Estimated by a model fitted to DFT

With surrogate HSE06, we obtain for a single O vacancy directly beside Cu at an interstitial site in monoclinic HfO2 a fixed-charge binding energy (q = -3) of 1.47 eV. Calculations on Ti on Ga's site next to interstitial F in wurtzite GaN with estimated HSE06 yield a binding energy (positive if they attract) (Ti_Ga(+1) + F_i(-1) → Ti_Ga–F_i(0)) of 0.97 eV. With ML-estimated HSE06, we obtain for substitutional N on the As sublattice next to interstitial Be in CuAu-I ordered InGaAs2 (space group P-4m2) (an ordered alloy) a binding energy (positive if they attract) (Fermi level at the valence band's top) of 0.3 eV. Calculations on the first-neighbour pair formed by substitutional Si on the Y site and Sc substituting for Y in bixbyite Y2O3 with surrogate HSE06 yield a binding energy in the neutral charge state of 0.25 eV. With surrogate HSE06, we obtain for a nearest-neighbor pair of Se at an O site and Mg substituting for Ga in β-Ga2O3 a binding energy (positive if they attract) (between neutral defects) of 0.94 eV. Calculations on one Co atom in an interstitial position next to one Ge atom in place of a host Zr atom in monoclinic ZrO2 with ML-estimated HSE06 yield a reaction energy gain for Ge_Zr(0) + Co_i(+3) → Ge_Zr–Co_i(+3) of 0.78 eV. Calculations on a complex of a phosphorus atom occupying a molybdenum site and a Zn_Mo substitution in 2H-MoS2 with ML-estimated HSE06 yield a binding energy, neutral complex from neutral partners of 0.58 eV. Calculations on Ga on Sn's site next to Mg on Sn's site in rutile SnO2 (space group P42/mnm) with estimated HSE06 yield a charge-neutral pair binding energy of 1.05 eV. With ML-HSE06, we obtain for C on O's site next to I on O's site in rutile GeO2 a binding energy (positive if they attract) (Fermi level at the valence band's top) of -1.76 eV. Calculations on the Be_i defect as a nearest neighbour of Ag at a site normally held by Si in diamond cubic Si with surrogate HSE06 yield a Fermi-level-dependent binding energy at the valence band's top of 0.66 eV. With surrogate HSE06, we obtain for the Ga_O substitutional defect immediately neighbouring La substituting for Al in α-Al2O3 a fixed-charge binding energy (q = -2) of 0.64 eV. With ML-estimated HSE06, we obtain for F on C's site next to Ge on C's site in 4H-SiC a binding energy (positive if they attract) (F_C(+3) + Ge_C(0) → F_C–Ge_C(+3)) of 0.42 eV. With ML-predicted HSE06, we obtain for a F_O substitution beside Ca on the Mg site in rock-salt MgO a binding energy in the neutral charge state of 0.09 eV. Calculations on Zn occupying one Ge site with Ga substituting for Ge as its nearest neighbour in diamond-cubic Ge (space group Fd-3m) with estimated HSE06 yield a binding energy for E_F pinned at the conduction band's bottom of -0.88 eV. With ML-HSE06, we obtain for the Cu_In-Mg_In complex in c-In2O3 an association energy for Cu_In(0) + Mg_In(0) → Cu_In–Mg_In(0) of 0.85 eV. Calculations on the nearest-neighbour pair of Mn at an interstitial site and Mg at a site normally held by In in cubic InP (space group F-43m) with estimated HSE06 yield a charge-conserving binding energy for Mg_In(-1) + Mn_i(+1) → Mg_In–Mn_i(0) of 0.61 eV. With ML-HSE06, we obtain for Be on Sr's site next to Si on Ti's site in tetragonal SrTiO3 a neutral complex dissociation energy of 0.03 eV. Calculations on the C_N-P_Al pair in wurtzite AlN with ML-estimated HSE06 yield a binding energy for C_N(-1) + P_Al(+2) → C_N–P_Al(+1) of 2.39 eV. With ML-estimated HSE06, we obtain for the nearest-neighbour configuration of the Pd_C substitutional defect and S at a site normally held by C in diamond a pair binding energy for a Fermi level at mid-gap of 3.96 eV. Calculations on rhenium replacing a gallium atom paired with yttrium in place of one gallium atom in zinc-blende GaAs with ML-predicted HSE06 yield a binding energy when E_F lies at the valence band's top of 0.1 eV. With ML-estimated HSE06, we obtain for the C_O-F_O complex in zincite (ZnO) a binding energy (positive if they attract) (C_O(0) + F_O(+1) → C_O–F_O(+1)) of 0.12 eV. Calculations on an empty Si lattice site paired with an extra Cl atom between lattice sites at nearest-neighbour distance in orthorhombic Si2N2O with ML-estimated HSE06 yield a fixed-charge binding energy (q = -1) of 4.43 eV. Calculations on Mg substituting for Zr and a single O interstitial side by side in HfZrO4 (space group Pc) (an ordered alloy) with ML-estimated HSE06 yield a binding energy when E_F lies at the host's own trapped hole's level of 0.51 eV. Calculations on the Al_Zn-I_O complex in InGaZnO4 (space group P2/m) (an ordered alloy) with ML-predicted HSE06 yield a binding energy with pair and constituents neutral of -0.49 eV. Calculations on B substituting for La and the N-on-O substitution on neighbouring sites in hexagonal La2O3 with ML-estimated HSE06 yield a binding energy (positive if they attract) (B_La(-2) + N_O(-1) → B_La–N_O(-3)) of 0.39 eV. With surrogate HSE06, we obtain for a complex of rhenium on the silicon site and an yttrium atom occupying a zirconium site in ZrSiO4 (space group I41/amd) a binding energy (positive if they attract) (Re_Si(+3) + Y_Zr(-1) → Re_Si–Y_Zr(+2)) of 0.97 eV. Calculations on a lithium atom occupying a zinc site paired with interstitial potassium in zinc-blende ZnSe (space group F-43m) with ML-HSE06 yield an equilibrium binding energy at the valence band's top of 0.59 eV. With ML-estimated HSE06, we obtain for a complex of C on the Zn site and an extra, interstitial K atom in zinc-blende ZnS an energy gain upon C_Zn(0) + K_i(+1) → C_Zn–K_i(+1) of 0.89 eV. Calculations on the 1NN complex of a single B atom replacing Ge with Se occupying one Ge site in SiGe, ordered as zinc blende (the real alloy is random) with ML-HSE06 yield a binding energy when E_F lies at mid-gap of 0.47 eV. Calculations on the Si_O-Ni_i complex in bixbyite Sc2O3 with ML-estimated HSE06 yield a binding energy of the pair in charge state +2 of 1.25 eV.